Estimates from a network trained on simulations for known or invented materials (not calculations)

According to ML-HSEsol, InFe15YSi15O48 in P1 has an estimated electronic band gap of 2.75 eV.
At the ML-HSE06 level, ZrCl2·2H2O in C2/m shows an ε∞ of 2.95.
According to ML-r2SCAN+rVV10, the (010) surface of ClO2 in Pnma has an E_surf of 0.12 J m⁻².
According to ML-r2SCAN, Ag with F in solid solution (600 K) has a free energy of solute segregation to grain boundaries of -0.61 eV.
According to ML-r2SCAN+U, Al3LaAcPO10 in P-1 has a bulk elastic modulus of 140 GPa.
According to ML-r2SCAN, amorphous Mg56Ca34Zr10 (remark: a learned potential made the glass) has a mass density of 2.11 g/cm^3.
At the ML-r2SCAN+rVV10 with HSE06 band edges level, TiAl(101) on K-ended KMgF3(001) (cubic perovskite structure) shows an n-type Schottky barrier of 3.34 eV.
At the ML-r2SCAN level, Rh4GaAl22Ca5Ba2 in I4/mcm shows a shear modulus μ of 50 GPa.
According to ML-PBE0, Zr on Hf's site in HfO2 in Pca21 (remark: further charges may be stable) has a (0/−1) CTL above the VBM of 5.99 eV.
At the ML model of a learned potential level, amorphous Ga13Ge20Sb67 shows a mass density of 5.55 g/cm^3.
At the ML-r2SCAN+rVV10 level, PdHg2Fr2I4Cl4 in C2/c shows a bulk elastic modulus of 14.3 GPa.
At the ML-r2SCAN level, HfGa2Ca3O8 in P-3m1 shows a hole mass of 3.4 m0.
At the ML-r2SCAN with HSE06's shift level, amorphous La72Zr28 oxide (remark: a learned potential made the glass; this method failed a lab check) shows an estimated optical band gap Eg from the Tauc plot of 5.10 eV.
According to ML-r2SCAN+rVV10, amorphous 63.9Nb2O5·36.1BaO (remark: a learned potential made the glass) has a formation energy of -2.99 eV per atom.
According to ML-HSE06 with spin-orbit coupling where it matters, averaged at 300 K, over all directions, ordered BeZnTe0.5SeS0.5 in P4/mbm has a HSE06 mean hole effective mass mh* of 0.48 m0.
At the ML-r2SCAN+rVV10 level, a film of Pt(111) on Al-ended 211 MAX-structured Ta2AlC(0001) (remark: this method failed a lab check) shows a work of separation (WoS) of 5.05 J m⁻².